Estimates for ideal, clean interfaces

Within estimated r2SCAN+rVV10, P-6m2 ZrTe(10-10) on P21/c LaTaO4(100) (remark: this method failed a lab check: work of separation) is found to have a work per unit area to separate the interface into two free surfaces of 0.5 J/m².

Within estimated r2SCAN+rVV10, Ta (100) on top of NbIr$_{3}$ (111) is found to have a work per unit area to separate the interface into two free surfaces of 5.1 J/m².

Within estimated r2SCAN+rVV10, ScPt (111) on top of Ca (100) is found to have a work per unit area to separate the interface into two free surfaces of 2.4 J/m².

PrCd (111) on top of W$_{5}$Si$_{3}$ (101) was studied in estimated r2SCAN+rVV10, where its work per unit area to separate the interface into two free surfaces equals 3.2 J/m².

Within estimated r2SCAN+rVV10, P-3m1 BaMg2Sb2(0001) on Pnma SnSe(100) is found to have a work per unit area to separate the interface into two free surfaces of 0.6 J/m².

Within estimated r2SCAN+rVV10, Hf$_{3}$Si$_{2}$ (110) on top of Sr$_{2}$SnS$_{4}$ (010) (remark: this method failed a lab check: work of separation) is found to have a work per unit area to separate the interface into two free surfaces of 3 J/m².

Within estimated r2SCAN+rVV10, CuAl (10$\bar{1}$) on top of KO (111) (remark: this method failed a lab check: work of separation) is found to have a work per unit area to separate the interface into two free surfaces of 0.9 J/m².

Within estimated r2SCAN+rVV10, P6/mmm YCu5(11-21) on Pnma TiB(210) is found to have a work per unit area to separate the interface into two free surfaces of 3.6 J/m².

Mo$_{2}$GaC (0001) on top of HfB$_{12}$ (100) was studied in estimated r2SCAN+rVV10, where its work per unit area to separate the interface into two free surfaces equals 5.2 J/m².

BaAg$_{5}$ (10$\bar{1}$0) on top of NdTe (100) was studied in estimated r2SCAN+rVV10, where its work per unit area to separate the interface into two free surfaces equals 1.1 J/m².

As$_{2}$S$_{3}$ (010) on top of ThSe$_{2}$ (101) was studied in estimated r2SCAN+rVV10, where its work per unit area to separate the interface into two free surfaces equals 0.3 J/m².

Within estimated r2SCAN+rVV10, NbTe$_{2}$ (10$\bar{1}$) on top of HfN (100) is found to have a work per unit area to separate the interface into two free surfaces of 1.1 J/m².

BaMg$_{2}$Sb$_{2}$ (10$\bar{1}$1) on top of SrCaSi (100) was studied in estimated r2SCAN+rVV10, where its work per unit area to separate the interface into two free surfaces equals 1 J/m².

Within estimated r2SCAN+rVV10, NbIr (110) on top of Ti$_{3}$AlC$_{2}$ (0001) is found to have a work per unit area to separate the interface into two free surfaces of 5 J/m².

Fm-3m GeTe(100) on P-3m1 Hf2N2S(0001) was studied in estimated r2SCAN+rVV10, where its work per unit area to separate the interface into two free surfaces equals 0.7 J/m².

Nb$_{2}$C (201) on top of V$_{2}$B$_{3}$ (010) was studied in estimated r2SCAN+rVV10, where its work per unit area to separate the interface into two free surfaces equals 5.6 J/m².

Within estimated r2SCAN+rVV10, P63/mmc Mg(10-11) on Pnma PtSi(011) is found to have a work per unit area to separate the interface into two free surfaces of 2.1 J/m².

Zr$_{5}$Si$_{3}$ (0001) on top of Ti$_{2}$AlN (0001) was studied in estimated r2SCAN+rVV10, where its work per unit area to separate the interface into two free surfaces equals 4.3 J/m².

Within estimated r2SCAN+rVV10, ZrIr$_{3}$ (100) on top of TlCl (110) (remark: this method failed a lab check: work of separation) is found to have a work per unit area to separate the interface into two free surfaces of 1.3 J/m².

Within estimated r2SCAN+rVV10, Pt$_{3}$Si (11$\bar{1}$) on top of Ca (100) is found to have a work per unit area to separate the interface into two free surfaces of 2.9 J/m².

Within estimated r2SCAN+rVV10, P63/mmc InGaO3(10-10) on Pnnm RuSb2(010) is found to have a work per unit area to separate the interface into two free surfaces of 0.8 J/m².

Cu$_{2}$O (110) on top of tetragonal GeO$_{2}$ (100) was studied in estimated r2SCAN+rVV10, where its work per unit area to separate the interface into two free surfaces equals 1 J/m².

Within estimated r2SCAN+rVV10, Pm-3m HoMg(100) on Fm-3m ScSe(100) is found to have a work per unit area to separate the interface into two free surfaces of 1.7 J/m².

I4/mcm Mo2B(101) on P-43m Cu3VS4(110) was studied in estimated r2SCAN+rVV10 (remark: this method failed a lab check: work of separation), where its work per unit area to separate the interface into two free surfaces equals 3 J/m².